| Crystal | Symmetry | System | Method | Remark | Result |
|---|---|---|---|---|---|
| BiInTeSe2 | Fmmm | missing In atom (V(In)), growth conditions giving the lowest defect formation energy | ML-r2SCAN+rVV10 with HSE06 band edges | further charges may be stable | formation energy for EF in the middle of the band gap 1.2 eV |
| ZnCdSi2P4 | I-4 | Fe interstitial (Fe(i)) | an ML model of the study of a defect (r2SCAN, against HSE06's band edges) | further charges may be stable | ΔEf of the defect at midgap under optimal growth conditions for its formation 2.3 eV |
| Ga5Ac3S12 | C2 | H interstitial (H(i)) | an ML model of the study of a defect (r2SCAN, against HSE06's band edges) | further charges may be stable | ΔEf of the defect at midgap under optimal growth conditions for its formation 1.2 eV |
| Ga6Ba2O11 | Pnnm | H interstitial (H(i)), growth conditions giving the lowest defect formation energy | ML-r2SCAN with HSE06 band edges | further charges may be stable | formation energy for EF in the middle of the band gap 0.3 eV |
| Ba2GeTe2Se2 | P21/m | missing Te atom (V(Te)), growth conditions giving the lowest defect formation energy | ML-r2SCAN+rVV10 with HSE06 band edges | further charges may be stable | formation energy for EF in the middle of the band gap 0.9 eV |
| Si4B4O7N4H2 | C2 | C at the N position (C(N)) | an ML model of the study of a defect (r2SCAN, against HSE06's band edges) | further charges may be stable | ΔEf of the defect at midgap under optimal growth conditions for its formation 2.2 eV |
| Ga2InAs3 | Cc | antisite As on the In sublattice (As(In)), growth conditions giving the lowest defect formation energy | ML-r2SCAN+rVV10 with HSE06 band edges | further charges may be stable | formation energy for EF in the middle of the band gap 1.5 eV |
| cation-ordered rock-salt NbLi3O4 | - | F at the O position (F(O)), growth conditions giving the lowest defect formation energy | ML-r2SCAN with HSE06 band edges | further charges may be stable | formation energy for EF in the middle of the band gap -0.4 eV |
| SnS2 | Fd-3m | Cl at the S position (Cl(S)), growth conditions giving the lowest defect formation energy | ML-r2SCAN+rVV10 with HSE06 band edges | further charges may be stable | formation energy for EF in the middle of the band gap -0.2 eV |
| ZnSe | P63mc | Na at the Zn position (Na(Zn)) | an ML model of the study of a defect (r2SCAN, against HSE06's band edges, with one trapped carrier's self-interaction removed) | further charges may be stable | ΔEf of the defect at midgap under optimal growth conditions for its formation 0.4 eV |
| ZnAl3O5 | P6322 | interstitial F | an ML model of the study of a defect (r2SCAN, against HSE06's band edges) | further charges may be stable | ΔEf of the defect at midgap under optimal growth conditions for its formation 2.0 eV |
| Te | P3121 | substitutional Sb dopant (Sb(Te)), growth conditions giving the lowest defect formation energy | ML-r2SCAN+rVV10 with HSE06 band edges | further charges may be stable | formation energy for EF in the middle of the band gap 0.3 eV |
| IrCsS4 | P4/nbm | missing Cs atom (V(Cs)), growth conditions giving the lowest defect formation energy | ML-r2SCAN+rVV10 with HSE06 band edges | further charges may be stable | formation energy for EF in the middle of the band gap 0.1 eV |
| Mg2SiO4 | Pnma | C at the O position (C(O)) | an ML model of the study of a defect (r2SCAN, against HSE06's band edges) | further charges may be stable | ΔEf of the defect at midgap under optimal growth conditions for its formation 4.6 eV |
| K3NO3Mo | P21/m | missing N atom (V(N)), growth conditions giving the lowest defect formation energy | ML-r2SCAN with HSE06 band edges | further charges may be stable | formation energy for EF in the middle of the band gap 0.8 eV |
| ordered BeTe0.5Se0.5 | R3m | missing Te atom (V(Te)), growth conditions giving the lowest defect formation energy | ML-r2SCAN+rVV10 with HSE06 band edges | further charges may be stable | formation energy for EF in the middle of the band gap 3.3 eV |
| PtTiZrO6 | P212121 | Mn at the Zr position (Mn(Zr)), growth conditions giving the lowest defect formation energy | ML-r2SCAN with HSE06 band edges | further charges may be stable | formation energy for EF in the middle of the band gap 0.8 eV |
| Y2ZnSi2O7F2 | P-1 | H interstitial (H(i)), growth conditions giving the lowest defect formation energy | ML-r2SCAN with HSE06 band edges | further charges may be stable | formation energy for EF in the middle of the band gap 1.1 eV |
| Ba2Si | Pnma | As on Si's site, in the growth that favours it most | ML-r2SCAN with HSE06 band edges | further charges may be stable | formation energy for EF in the middle of the band gap -0.1 eV |
| BaF2 | Fm-3m | Sn on Ba's site, in the growth that favours it most | ML-r2SCAN with HSE06 band edges | further charges may be stable | formation energy for EF in the middle of the band gap 0.8 eV |
| SnAg2TeSe2 | Cmc21 | Mg at the Ag position (Mg(Ag)), growth conditions giving the lowest defect formation energy | ML-r2SCAN+rVV10 with HSE06 band edges | further charges may be stable | formation energy for EF in the middle of the band gap 0.4 eV |
| MnTe | P63/mmc | F at the Te position (F(Te)), growth conditions giving the lowest defect formation energy | ML-r2SCAN+rVV10 with HSE06 band edges | further charges may be stable | formation energy for EF in the middle of the band gap 1.8 eV |
| ordered In1.75Ga0.25O3 | C2/c | native Ga interstitial (Ga(i)), growth conditions giving the lowest defect formation energy | ML-r2SCAN with HSE06 band edges | further charges may be stable | formation energy for EF in the middle of the band gap -0.6 eV |
| In2BaO4 | P21/c | Sc at the In position (Sc(In)), growth conditions giving the lowest defect formation energy | ML-r2SCAN with HSE06 band edges | further charges may be stable | formation energy for EF in the middle of the band gap 0.2 eV |
| ordered Mg0.5Zn0.5Te | Pmn21 | native Mg interstitial (Mg(i)), growth conditions giving the lowest defect formation energy | ML-r2SCAN+rVV10 with HSE06 band edges | further charges may be stable | formation energy for EF in the middle of the band gap 1.9 eV |
| SnSrB12 | Fm-3m | S at the Sn position (S(Sn)), growth conditions giving the lowest defect formation energy | ML-r2SCAN with HSE06 band edges | further charges may be stable | formation energy for EF in the middle of the band gap 2.2 eV |
| ZnTiN2 | Pna21 | O on N's site | an ML model of the study of a defect (r2SCAN, against HSE06's band edges) | further charges may be stable | ΔEf of the defect at midgap under optimal growth conditions for its formation 0.2 eV |
| Li3SbO4 | P2/c | Cl at the O position (Cl(O)), growth conditions giving the lowest defect formation energy | ML-r2SCAN with HSE06 band edges | further charges may be stable | formation energy for EF in the middle of the band gap 1.4 eV |
| Ga5Ge2 | P21/c | missing Ga atom (V(Ga)), growth conditions giving the lowest defect formation energy | ML-r2SCAN with HSE06 band edges | further charges may be stable | formation energy for EF in the middle of the band gap 0.8 eV |
| MgCdZn2Te4 | I-42m | Li on Cd's site, in the growth that favours it most | ML-r2SCAN+rVV10 with HSE06 band edges | further charges may be stable | formation energy for EF in the middle of the band gap 0.0 eV |
| SnHgAg2Te2S2 | C2 | missing Ag atom (V(Ag)), growth conditions giving the lowest defect formation energy | ML-r2SCAN+rVV10 with HSE06 band edges | further charges may be stable | formation energy for EF in the middle of the band gap 0.4 eV |
| Ga5Fe3O12 | Ia-3d | Zn interstitial (Zn(i)) | an ML model of the study of a defect (r2SCAN, against HSE06's band edges) | further charges may be stable | ΔEf of the defect at midgap under optimal growth conditions for its formation 1.7 eV |